At the ML-r2SCAN+rVV10 with HSE06 band edges level, a Ca-site vacancy in monoclinic Ca3Al2As4 (C2/c, no. 15) (in the growth regime where the defect forms most readily) (remark: further charges may be stable) shows an E_form (E_F at midgap) of 0.23 eV.
At the ML-r2SCAN with HSE06 band edges level, interstitial Na in Cu3VS4 (P-43m) (in the growth that favours it most) (remark: further charges may be stable) shows an E_form (E_F at midgap) of 1.12 eV.
According to an ML model of the study of a defect (r2SCAN+rVV10, against HSE06's band edges), vanadium on the Mo site in trigonal MoSeS (molybdenum sulfide selenide) (P-3m1, no. 164) (remark: further charges may be stable) has a formation energy of the defect with the Fermi level at mid-gap, under growth conditions that favour it of -0.18 eV.
According to ML-r2SCAN with HSE06 band edges, a Te-site vacancy in orthorhombic La5O2NTe4 (Pmn21, no. 31) (in the growth regime where the defect forms most readily) (remark: further charges may be stable) has an E_form (E_F at midgap) of -0.14 eV.
At the ML-r2SCAN with HSE06 band edges level, Ba on the K site in rhombohedral KTlO2 (R-3m, no. 166) (in the growth regime where the defect forms most readily) (remark: further charges may be stable) shows an E_form (E_F at midgap) of -0.51 eV.
At the ML-r2SCAN with HSE06 band edges level, an As self-interstitial in rhombohedral Al4As6O15 (R3, no. 146) (in the growth regime where the defect forms most readily) (remark: further charges may be stable) shows an E_form (E_F at midgap) of 3.89 eV.
At the ML-r2SCAN with HSE06 band edges level, a Mg self-interstitial in cubic ordered Cd0.25Mg0.75Se (P-43m, no. 215) (in the growth regime where the defect forms most readily) (remark: further charges may be stable) shows an E_form (E_F at midgap) of 0.92 eV.
At the ML-r2SCAN+rVV10 with HSE06 band edges level, Y on the Te site in monoclinic PbBi2TeSe3 (P21/m, no. 11) (in the growth regime where the defect forms most readily) (remark: further charges may be stable) shows an E_form (E_F at midgap) of 1.41 eV.
According to ML-r2SCAN with HSE06 band edges, Bi on the Sn site in orthorhombic Zn2SnO4 (zinc orthostannate) (Imma, no. 74) (in the growth regime where the defect forms most readily) (remark: further charges may be stable) has an E_form (E_F at midgap) of 1.28 eV.
At the ML-r2SCAN+rVV10 with HSE06 band edges level, Ga on Zn's site in Ag2ZnSnTe4 (I-4) (in the growth that favours it most) (remark: further charges may be stable) shows an E_form (E_F at midgap) of 0.34 eV.
According to ML-r2SCAN with HSE06 band edges, a Ni antisite on the Sn site in orthorhombic NiSn2O5 (Cmcm, no. 63) (in the growth regime where the defect forms most readily) (remark: further charges may be stable) has an E_form (E_F at midgap) of 1.63 eV.
At the ML-r2SCAN+rVV10 with HSE06 band edges level, Mg on the La site in hexagonal La3CuSiSe7 (P63, no. 173) (in the growth regime where the defect forms most readily) (remark: further charges may be stable) shows an E_form (E_F at midgap) of 0.73 eV.
At the ML model of the study of a defect (r2SCAN+rVV10, against HSE06's band edges) level, Pr on In's site in In2SiTe (I-42d) (remark: further charges may be stable) shows a formation energy of the defect with the Fermi level at mid-gap, under growth conditions that favour it of 2.42 eV.
At the ML-r2SCAN+rVV10 with HSE06 band edges level, Fe on the Sc site in orthorhombic ScYTe3 (Cmc21, no. 36) (in the growth regime where the defect forms most readily) (remark: further charges may be stable) shows an E_form (E_F at midgap) of 0.73 eV.
According to ML-r2SCAN with HSE06 band edges, Al on Zn's site in Cd4ZnS5 (R3m) (in the growth that favours it most) (remark: further charges may be stable) has an E_form (E_F at midgap) of -0.60 eV.
At the ML-r2SCAN with HSE06 band edges level, S on P's site in YP5 (P21/m) (in the growth that favours it most) (remark: further charges may be stable) shows an E_form (E_F at midgap) of 1.08 eV.
At the ML-r2SCAN+rVV10 with HSE06 band edges level, a F-site vacancy in triclinic SrSb2F12 (P-1, no. 2) (in the growth regime where the defect forms most readily) (remark: further charges may be stable) shows an E_form (E_F at midgap) of 0.51 eV.
At the ML model of the study of a defect (r2SCAN+rVV10, against HSE06's band edges) level, a H interstitial defect in cubic Na3PoF (Pm-3m, no. 221) (remark: further charges may be stable) shows a formation energy of the defect with the Fermi level at mid-gap, under growth conditions that favour it of 2.01 eV.
According to ML-r2SCAN with HSE06 band edges, a Te-site vacancy in orthorhombic CaTe2 (Pna21, no. 33) (in the growth regime where the defect forms most readily) (remark: further charges may be stable) has an E_form (E_F at midgap) of 0.88 eV.
According to an ML model of the study of a defect (r2SCAN, against HSE06's band edges), Pt on the Ge site in orthorhombic inverse perovskite Ca3GeO (Pnma, no. 62) (remark: further charges may be stable) has a formation energy of the defect with the Fermi level at mid-gap, under growth conditions that favour it of 1.19 eV.
At the ML-r2SCAN+rVV10 with HSE06 band edges level, Fe on the Ba site in cubic BaS (barium sulphide) (Fm-3m, no. 225) (in the growth regime where the defect forms most readily) (remark: further charges may be stable) shows an E_form (E_F at midgap) of 1.97 eV.
According to ML-r2SCAN+rVV10 with HSE06 band edges, a Se antisite on the As site in monoclinic YAsSe3 (P21/m, no. 11) (in the growth regime where the defect forms most readily) (remark: further charges may be stable) has an E_form (E_F at midgap) of 0.83 eV.
According to an ML model of the study of a defect (r2SCAN+rVV10, against HSE06's band edges), Al on As's site in Sb3AsS6 (Pmc21) (remark: further charges may be stable) has a formation energy of the defect with the Fermi level at mid-gap, under growth conditions that favour it of 0.41 eV.
At the ML-r2SCAN+rVV10 with HSE06 band edges level, F on the S site in orthorhombic AsS (arsenic monosulfide) (Pbcn, no. 60) (in the growth regime where the defect forms most readily) (remark: further charges may be stable) shows an E_form (E_F at midgap) of 0.82 eV.
At the ML-r2SCAN+rVV10 with HSE06 band edges level, a S antisite on the Pd site in orthorhombic Hf2Ge3PdS9 (Pbcn, no. 60) (in the growth regime where the defect forms most readily) (remark: further charges may be stable) shows an E_form (E_F at midgap) of 1.52 eV.
According to ML-r2SCAN with HSE06 band edges, a Sr-site vacancy in monoclinic SrPr4P8 (C2/m, no. 12) (in the growth regime where the defect forms most readily) (remark: further charges may be stable) has an E_form (E_F at midgap) of 2.62 eV.
At the ML model of the study of a defect (r2SCAN+rVV10, against HSE06's band edges) level, a C interstitial defect in monoclinic As2Te3 (arsenic tritelluride) (C2/m, no. 12) (remark: further charges may be stable) shows a formation energy of the defect with the Fermi level at mid-gap, under growth conditions that favour it of 3.56 eV.
According to ML-r2SCAN+rVV10 with HSE06 band edges, Sm on the K site in cubic K3Sb (potassium antimonide) (Fm-3m, no. 225) (in the growth regime where the defect forms most readily) (remark: further charges may be stable) has an E_form (E_F at midgap) of 0.09 eV.
According to ML-r2SCAN with HSE06 band edges, Al on the Hf site in triclinic ordered Hf0.5Zr0.5O2 (P-1, no. 2) (in the growth regime where the defect forms most readily) (remark: further charges may be stable) has an E_form (E_F at midgap) of 1.24 eV.
According to ML-r2SCAN with HSE06 band edges, an O-site vacancy in monoclinic ordered Hf0.5Ti0.5O2 (P2/c, no. 13) (in the growth regime where the defect forms most readily) (remark: further charges may be stable) has an E_form (E_F at midgap) of -0.92 eV.
At the ML model of the study of a defect (r2SCAN+rVV10, against HSE06's band edges) level, a Li interstitial defect in monoclinic AgMg2InSe4 (Cm, no. 8) (remark: further charges may be stable) shows a formation energy of the defect with the Fermi level at mid-gap, under growth conditions that favour it of 0.47 eV.
According to ML-r2SCAN with HSE06 band edges, La on Ba's site in BaY2Si2O7F2 (P-1) (in the growth that favours it most) (remark: further charges may be stable) has an E_form (E_F at midgap) of -0.62 eV.